Estimates for ideal, clean interfaces

Crystal  Theory  Remark  Work of separation [J/m²]
MoSi2(001)/K2UO4(001)  estimated r²SCAN+rVV10  this method failed a lab check: work of separation  0.4
AlInP2(001) [zincblende (100)]/MgS(100)  estimated r²SCAN+rVV10  -  0.4
Fm-3m Ir(111) on I41/amd TiO2(101)  estimated r²SCAN+rVV10  this method failed a lab check: work of separation  1.2
BaZnO2(01-12)/InGaO3(11-20)  estimated r²SCAN+rVV10  -  1.8
Fd-3m SrPd2(100) on I4/mcm RbN3(001)  estimated r²SCAN+rVV10  this method failed a lab check: work of separation  0.7
HfC(100)/InP(100)  estimated r²SCAN+rVV10  this method failed a lab check: work of separation  1.9
Fm-3m Ir(111) on P6/mmm TaB2(10-12)  estimated r²SCAN+rVV10  -  4.6
Pd7Se4(100)/NiGe(011)  estimated r²SCAN+rVV10  -  2.4
P4/nmm ZrSiS(001) on Pnnm Pd2B(010)  estimated r²SCAN+rVV10  -  1.2
CoAsS(100)/Cu2ZnSnS4(100)  estimated r²SCAN+rVV10  -  1
YNi2(111)/Si(111)  estimated r²SCAN+rVV10  this method failed a lab check: work of separation  3.3
MgF2(100)/BaMg2As2(0001)  estimated r²SCAN+rVV10  -  0.6
P42/mnm FeGa3(001) on Fm-3m KF(100)  estimated r²SCAN+rVV10  -  0.4
Pm-3m FeRh(110) on Ibam SiSe2(110)  estimated r²SCAN+rVV10  this method failed a lab check: work of separation  0.6
Ta6S(001)/WC(10-11)  estimated r²SCAN+rVV10  -  4.7
P4/mmm MnGa(001) on P42/mnm GeO2(100)  estimated r²SCAN+rVV10  this method failed a lab check: work of separation  2.9